According to ML-r2SCAN+rVV10 with HSE06 band edges, SiO2(100) [P41212] with an Al(110) [Fm-3m] overlayer (remark: this method failed a lab check) has an electron barrier of 2.84 eV.

At the ML-r2SCAN+rVV10 with HSE06 band edges level, Pm-3m YB6(110) on F-43m GaAs(110) (remark: this method failed a lab check) shows an electron barrier of 0.74 eV.

According to ML-r2SCAN+rVV10 with HSE06 band edges, I4/mcm CuAl2(110) on Pmc21 AlGaN2(010) [wurtzite (10-10)], fit 4 (remark: this method failed a lab check) has an electron barrier of 1.89 eV.

According to ML-r2SCAN+rVV10 with HSE06 band edges, HfS2(0001) [P-3m1] with a NbSi2(10-11) [P6222] overlayer (remark: this method failed a lab check) has an electron barrier of 0.25 eV.

According to ML-r2SCAN+rVV10 with HSE06 band edges, ZnS(110) [F-43m] with a FePt(001) [P4/mmm] overlayer (remark: this method failed a lab check) has an electron barrier of 1.16 eV.

According to ML-r2SCAN+rVV10 with HSE06 band edges, BaS3(100) [P-421m] with a Ni2Ge(101) [Pnma] overlayer, fit 2 (remark: this method failed a lab check) has an electron barrier of 1.28 eV.

According to ML-r2SCAN+rVV10 with HSE06 band edges, Pm-3m ScRh3(100) on Fm-3m RbBr(100) (remark: this method failed a lab check) has an electron barrier of 1.30 eV.

According to ML-r2SCAN+rVV10 with HSE06 band edges, Mg3NF3(100) [Pm-3m] with a CuSe2(001) [Pnnm] overlayer (remark: this method failed a lab check) has an electron barrier of 3.70 eV.

At the ML-r2SCAN+rVV10 with HSE06 band edges level, MgAl2O4(110) [Fd-3m] with a PtSn2(110) [Fm-3m] overlayer (remark: this method failed a lab check) shows an electron barrier of 3.39 eV.

According to ML-r2SCAN+rVV10 with HSE06 band edges, Ba4Sb2O(001) [I4/mmm] with a TaSe3(10-1) [P21/m] overlayer (remark: this method failed a lab check) has an electron barrier of 1.06 eV.

At the ML-r2SCAN+rVV10 with HSE06 band edges level, SrSnO3(010) [Pnma] with a NiAl(110) [Pm-3m] overlayer (remark: this method failed a lab check) shows an electron barrier of 0.35 eV.

At the ML-r2SCAN+rVV10 with HSE06 band edges level, CaF2(110) [Fm-3m] with a LaPb3(110) [Pm-3m] overlayer (remark: this method failed a lab check) shows an electron barrier of 2.05 eV.

At the ML-r2SCAN+rVV10 with HSE06 band edges level, P6/mmm YB2(10-10) on R-3c TeO3(11-20) (remark: this method failed a lab check) shows an electron barrier of -0.27 eV.

According to ML-r2SCAN+rVV10 with HSE06 band edges, P4/mmm FePt(001) on Pnma SrZrO3(001) (remark: this method failed a lab check) has an electron barrier of 1.01 eV.

According to ML-r2SCAN+rVV10 with HSE06 band edges, Y2SiO5(10-1) [C2/c] with a Co(100) [Fm-3m] overlayer (remark: this method failed a lab check) has an electron barrier of 2.31 eV.

According to ML-r2SCAN+rVV10 with HSE06 band edges, GdInO3(10-10) [P63cm] with a Nb3Te4(10-10) [P63/m] overlayer (remark: this method failed a lab check; 4f levels left out) has an electron barrier of 0.27 eV.